At the ML-HSE06 hybrid DFT level, the Al$_{Hf}$ defect in triclinic ordered Hf$_{0.25}$Zr$_{0.75}$O$_2$ in P1 (remark: further charges may be stable) shows a transition level above valence band (+1/0) of 0.91 eV.

At the ML-r2SCAN with HSE06 band edges level, the Ce$_{Sc}$ defect in rhombohedral Sc$_6$WO$_{12}$ in R$\bar{3}$ (remark: further charges may be stable) shows a transition level above valence band (+1/0) of 3.29 eV.

At the ML-r2SCAN with HSE06 band edges level, the C$_{N}$ defect in monoclinic Ca$_5$Si$_2$N$_6$ in C2/m (remark: further charges may be stable) shows a transition level above valence band (+1/0) of 0.19 eV.

At the ML-r2SCAN with HSE06 band edges level, the In$_{Zn}$ defect in rhombohedral ordered ZnSe$_{0.75}$S$_{0.25}$ in R3m (remark: further charges may be stable) shows a transition level above valence band (+1/0) of 2.44 eV.